Surrogate-model predictions

rhombohedral LaAlO₃(011̄2) covered by TbHg(110) | ML-estimated r2SCAN+rVV10 (remark: this method failed a lab check: work of separation) | interface separation energy 1.84 J/m2
RbN₃(001) covered by YCuS₂(100) | ML-estimated r2SCAN+rVV10 | interface separation energy 0.81 J/m2
AuZn(100) covered by W₂B(001) | ML-estimated r2SCAN+rVV10 | interface separation energy 3.67 J/m2
ScPt₃(110) covered by Pt(111) | ML-estimated r2SCAN+rVV10 | interface separation energy 3.98 J/m2
Pm-3m Sc3InN(100) on P-3m1 TiSe2(0001) | ML-estimated r2SCAN+rVV10 | interface separation energy 1.87 J/m2
ThN(100) covered by Pd₄S(001) | ML-estimated r2SCAN+rVV10 | interface separation energy 3.92 J/m2
Pt₂Si(101) covered by PtSi(011) | ML-estimated r2SCAN+rVV10 | interface separation energy 2.45 J/m2
V₂AlC(0001) covered by MoN(112̄0) | ML-estimated r2SCAN+rVV10 | interface separation energy 5.16 J/m2
AgInO₂(011̄2) covered by TaC(100) | ML-estimated r2SCAN+rVV10 (remark: this method failed a lab check: work of separation) | interface separation energy 2.14 J/m2
HfRu(110) covered by Pt₂Si₃(0001) | ML-estimated r2SCAN+rVV10 | interface separation energy 4.01 J/m2
Ba₃P₂O₈(0001) covered by DyH₂(111) | ML-estimated r2SCAN+rVV10 (remark: this method failed a lab check: work of separation) | interface separation energy 0.34 J/m2
PtSn(101̄0) covered by ScRh₃(100) | ML-estimated r2SCAN+rVV10 | interface separation energy 3 J/m2
Pnma Co2Si(001) on Cmc21 Si2N2O(110) | ML-estimated r2SCAN+rVV10 (remark: this method failed a lab check: work of separation) | interface separation energy 1.99 J/m2
CuS(0001) covered by NbIr₃(111) | ML-estimated r2SCAN+rVV10 | interface separation energy 2.51 J/m2
ilmenite-type CaSnO₃(101̄4) covered by ZrW₂(100) | ML-estimated r2SCAN+rVV10 (remark: this method failed a lab check: work of separation) | interface separation energy 2.72 J/m2
SrCaSi(001) covered by WC(101̄0) | ML-estimated r2SCAN+rVV10 (remark: this method failed a lab check: work of separation) | interface separation energy 2.06 J/m2